Surrogate-model predictions for materials that may not exist (not simulated directly).

Q: What does ML-r²SCAN+rVV10 give for Pb2Bi2O5 (No. 164)?
A: The conduction-band effective mass is 0.46 m0.

Q: What does an ML model of a dielectric-dependent hybrid + SOC give for the PbZr0.75Sn0.25O3/PbZrO3 heterojunction, (001) orientation, at the in-plane lattice constant of SrSnO3 (remark: this method failed a lab check)?
A: The band offset CBM(PbZrO3) − CBM(PbZr0.75Sn0.25O3) is 0.20 eV.